Output of a DFT surrogate for possibly hypothetical materials (not first-principles results):

ML-r2SCAN+rVV10 predicts that Cd2SiS4 (I-42m, tetragonal) (at a temperature of 300 K) has an isotopically pure lattice thermal conductivity of 4.3 W/mK. ML-HSE06 hybrid DFT gives a-Al0.49Ta0.26La0.16Si0.09O1.8 (remark: a learned potential made the glass) a predicted bandgap with tail states of 5.23 eV.